Estimated by a model fitted to DFT

BiOBr (001) [P4/nmm] with a CoSi2 (110) [Fm-3m] overlayer by ML-estimated r²SCAN+rVV10 (remark: this method failed a lab check: work of separation) -> W_sep 0.33 J/m2
Sr (0001) [P6_3/mmc] with an YSi (010) [Cmcm] overlayer by ML-estimated r²SCAN+rVV10 -> W_sep 1.19 J/m2
NdSe2 (100) [P2_1/c] with a RuSe2 (100) [Pa-3] overlayer by ML-estimated r²SCAN+rVV10 -> W_sep 1.14 J/m2
Fm-3m Co2FeAl(111) on I-42d AgInS2(101) by ML-estimated r²SCAN+rVV10 (remark: this method failed a lab check: work of separation) -> W_sep 2.55 J/m2
Sc5Si3 (0001) [P6_3/mcm] with a CoB (001) [Pnma] overlayer by ML-estimated r²SCAN+rVV10 -> W_sep 3.7 J/m2
YbIn (100) [Pm-3m] with a Ti3AlC (100) [Pm-3m] overlayer by ML-estimated r²SCAN+rVV10 -> W_sep 2.4 J/m2
TiSi2 (111) [Fddd] with a TaTe4 (100) [P4/mcc] overlayer by ML-estimated r²SCAN+rVV10 -> W_sep 0.6 J/m2
CaCrO4 (101) [I4_1/amd] with a TiSi2 (111) [Fddd] overlayer by ML-estimated r²SCAN+rVV10 (remark: this method failed a lab check: work of separation) -> W_sep 0.84 J/m2
AlF3 (10-14) [R-3c] with an Ag (100) [Fm-3m] overlayer by ML-estimated r²SCAN+rVV10 (remark: this method failed a lab check: work of separation) -> W_sep 0.38 J/m2
Pm-3n V3Ge(100) on Pnma Co2Si(001) by ML-estimated r²SCAN+rVV10 -> W_sep 4.43 J/m2
SrCu2O2 (100) [I4_1/amd] with a Ni2Si (001) [Pnma] overlayer by ML-estimated r²SCAN+rVV10 (remark: this method failed a lab check: work of separation) -> W_sep 1.85 J/m2
AgCu2PS4 (010) [Pmn2_1] with a Nb3Au (111) [Pm-3n] overlayer by ML-estimated r²SCAN+rVV10 (remark: this method failed a lab check: work of separation) -> W_sep 3.32 J/m2
Ca4As2O (101) [I4/mmm] with a Bi (0001) [R-3m] overlayer by ML-estimated r²SCAN+rVV10 (remark: this method failed a lab check: work of separation) -> W_sep 0.62 J/m2
Cmcm NiB(010) on P-4m2 InGaAs2(001) [zincblende (100)] by ML-estimated r²SCAN+rVV10 (remark: this method failed a lab check: work of separation) -> W_sep 1.34 J/m2
TaSb2 (20-1) [C2/m] with a LiPb (11-20) [R-3m] overlayer by ML-estimated r²SCAN+rVV10 -> W_sep 0.94 J/m2
HoTl (110) [Pm-3m] with a LaSn3 (100) [Pm-3m] overlayer by ML-estimated r²SCAN+rVV10 -> W_sep 1.72 J/m2
PbSe (100) [Fm-3m] with a SnSe (010) [Cmcm] overlayer by ML-estimated r²SCAN+rVV10 -> W_sep 0.44 J/m2
MgSe2 (110) [Pa-3] with a Pd2B (010) [Pnnm] overlayer by ML-estimated r²SCAN+rVV10 (remark: this method failed a lab check: work of separation) -> W_sep 1.63 J/m2
MgCl2 (0001) [P-3m1] with a Mo2N (001) [I4_1/amd] overlayer by ML-estimated r²SCAN+rVV10 (remark: this method failed a lab check: work of separation) -> W_sep 0.45 J/m2
TaB (010) [Cmcm] with a TiSe2 (0001) [P-3m1] overlayer by ML-estimated r²SCAN+rVV10 -> W_sep 2.52 J/m2
PtIn2 (110) [Fm-3m] with a ZrB2 (10-11) [P6/mmm] overlayer by ML-estimated r²SCAN+rVV10 -> W_sep 2.38 J/m2
Ag2MoO4 (110) [Fd-3m] with a TmIn3 (110) [Pm-3m] overlayer by ML-estimated r²SCAN+rVV10 (remark: this method failed a lab check: work of separation) -> W_sep 2.37 J/m2
AlSb (100) [F-43m] with a TaC (100) [Fm-3m] overlayer by ML-estimated r²SCAN+rVV10 (remark: this method failed a lab check: work of separation) -> W_sep 1.41 J/m2
Si2CN4 (100) [Aea2] with a RuGe (110) [P2_13] overlayer by ML-estimated r²SCAN+rVV10 -> W_sep 1.26 J/m2